According to ML-r2SCAN meta-GGA, Ba5AlCdBi (Fmmm) has a modulus of rigidity (G) of 11.1 GPa. According to ML-r²SCAN+rVV10, Al3BiTe2 (P3m1) has a modulus of rigidity (G) of 16.7 GPa.